Approximate values from a learned model for possibly hypothetical materials (not simulated directly).

Task: estimate the ML-r2SCAN result for amorphous SiO<sub>2</sub>/HfO<sub>2</sub> with a mixed-oxide dipole layer (75% Sn, 25% Bi) (remark: a learned potential made the glass; this method failed a lab check; the HfO2 is largely crystalline).
Answer: ΔV<sub>th</sub> -0.212 V

Q: What does ML-r2SCAN give for Dy<sub>5</sub>Mn<sub>5</sub>S<sub>10</sub>Si<sub>2</sub> (space group Cm)?
A: The B<sub>0</sub> is 67 GPa.

Task: estimate the ML-r2SCAN result for Mg in Ni at 800 K.
Answer: Gibbs free energy of grain boundary segregation -0.55 eV

Task: estimate the ML model of the study of adsorption in HSE06+D4 (starting from r²SCAN+rVV10's structures) result for a ZrGa2-type Al<sub>2</sub>Ti(131) slab.
Answer: energy of adsorption of CO from the D4-corrected HSE06 hybrid functional -2.23 eV

Q: What does ML-r²SCAN+rVV10 give for a tetragonal TlInSe<sub>2</sub> (100)/orthorhombic Mo<sub>2</sub>C (101) junction (remark: this method failed a lab check)?
A: The work of separation (WoS) is 1.96 J/m2.

Task: estimate the ML-HSE06 + SOC result for a Ge/Si<sub>0.9375</sub>Ge<sub>0.03125</sub>Sn<sub>0.03125</sub> heterostructure on a (001) AlP<sub>0.625</sub>Sb<sub>0.375</sub> substrate (remark: this method failed a lab check).
Answer: CBO (Si<sub>0.9375</sub>Ge<sub>0.03125</sub>Sn<sub>0.03125</sub> relative to Ge) -0.53 eV

Task: estimate the ML-r2SCAN result for N and H on each other's sites in C6H3O4N2Cl (space group P21/c) (charge: 0).
Answer: close anti-site pair energy 0.96 eV

Task: estimate the ML-r²SCAN+rVV10 with HSE06 band edges result for HfS<sub>2</sub> monolayer/Zn (0001) (remark: this method failed a lab check).
Answer: n-SBH 0.27 eV

Task: estimate the ML-r2SCAN result for a C<sub>2</sub>CaZr<sub>6</sub>(0001) slab (space group P-3m1).
Answer: work function 3.49 eV

Task: estimate the ML-r²SCAN+rVV10 with HSE06 band edges result for the tetragonal PdHg (101)/cubic GeTe (100) contact (remark: this method failed a lab check).
Answer: n-SBH 0.37 eV

Q: What does ML-r2SCAN give for a crystalline Os<sub>3</sub>NiC<sub>4</sub>/amorphous ZrO<sub>2</sub> stack, interfacial oxygen 4.5 nm⁻² (remark: a learned potential made the glass; this method failed a lab check)?
A: The metal gate effective work function is 4.58 eV.

Task: estimate the ML-r2SCAN result for Li<sub>2</sub>Si<sub>2</sub>Sr<sub>3</sub> (space group P4<sub>1</sub>).
Answer: ΔH<sub>f</sub> -0.36 eV atom⁻¹